Estimates for ideal, clean interfaces

- P4/nmm CuMnAs(100) on F-43m BP(111)B: surrogate r2SCAN+rVV10 (remark: this method failed a lab check: work of separation) work of interfacial separation 1.84 J/m^2
- Ar (111)/LiC (101) stack: surrogate r2SCAN+rVV10 work of interfacial separation 0.14 J/m^2
- Fm-3m K2Se(111) on P42/mnm ZnSb2O6(101): surrogate r2SCAN+rVV10 work of interfacial separation 0.89 J/m^2
- Pm-3m SmRh(111) on P4/mmm TiAl(001): surrogate r2SCAN+rVV10 work of interfacial separation 4.2 J/m^2
- Ti$_{3}$Al (10$\bar{1}$0)/Ag$_{2}$BaGeS$_{4}$ (110) stack: surrogate r2SCAN+rVV10 (remark: this method failed a lab check: work of separation) work of interfacial separation 2.52 J/m^2
- Na (110) on Ti-terminated Mn5Si3-structured Ti$_{5}$Si$_{3}$ (0001): surrogate r2SCAN+rVV10 (remark: this method has passed no lab check, and failed one on pairs that react) work of separation (WoS) 1.09 J/m^2
- La$_{4}$Ti$_{3}$O$_{12}$ (0001)/K$_{2}$Te (111) stack: surrogate r2SCAN+rVV10 work of interfacial separation 0.96 J/m^2
- MgAu (100)/Pt$_{2}$Si (112) stack: surrogate r2SCAN+rVV10 work of interfacial separation 3 J/m^2
- F-43m InSb(100) on Fm-3m K2PtCl6(100): surrogate r2SCAN+rVV10 work of interfacial separation 0.41 J/m^2
- YNi$_{2}$ (110)/ZrTe$_{3}$ (001) stack: surrogate r2SCAN+rVV10 work of interfacial separation 2.08 J/m^2
- RuO$_{2}$ (101)/CsH (100) stack: surrogate r2SCAN+rVV10 (remark: this method failed a lab check: work of separation) work of interfacial separation 0.64 J/m^2
- YPt$_{2}$ (111)/TbMg (100) stack: surrogate r2SCAN+rVV10 work of interfacial separation 3.45 J/m^2
- NbGa$_{3}$ (001)/CuAlSe$_{2}$ (110) stack: surrogate r2SCAN+rVV10 (remark: this method failed a lab check: work of separation) work of interfacial separation 1.28 J/m^2
- ScGe (010)/Pt$_{2}$Ge (10$\bar{1}$0) stack: surrogate r2SCAN+rVV10 work of interfacial separation 2.91 J/m^2
- Ti$_{3}$InN (110)/ScAl$_{3}$ (100) stack: surrogate r2SCAN+rVV10 work of interfacial separation 3.22 J/m^2
- WC (11$\bar{2}$0)/Sr$_{2}$Si (001) stack: surrogate r2SCAN+rVV10 (remark: this method failed a lab check: work of separation) work of interfacial separation 2.22 J/m^2
- NaErS$_{2}$ (0001)/TeO$_{2}$ (110) stack: surrogate r2SCAN+rVV10 work of interfacial separation 1.03 J/m^2
- YZn (100)/TaO$_{2}$ (100) stack: surrogate r2SCAN+rVV10 work of interfacial separation 2.17 J/m^2
- PdSb$_{2}$ (110)/NbC (100) stack: surrogate r2SCAN+rVV10 work of interfacial separation 1.45 J/m^2
- MgSiN$_{2}$ (010)/Ca$_{2}$Ta$_{2}$O$_{7}$ (100) stack: surrogate r2SCAN+rVV10 work of interfacial separation 1.49 J/m^2
- PbTe (110)/CuAlSe$_{2}$ (110) stack: surrogate r2SCAN+rVV10 work of interfacial separation 0.56 J/m^2
- Ti$_{3}$AlN (110)/BeTe (110) stack: surrogate r2SCAN+rVV10 (remark: this method failed a lab check: work of separation) work of interfacial separation 2.11 J/m^2
- FeAl$_{3}$Si$_{2}$ (001)/SrNb$_{4}$O$_{6}$ (001) stack: surrogate r2SCAN+rVV10 work of interfacial separation 2.05 J/m^2
- ScPt$_{3}$ (110)/CuGaSe$_{2}$ (110) stack: surrogate r2SCAN+rVV10 (remark: this method failed a lab check: work of separation) work of interfacial separation 2.24 J/m^2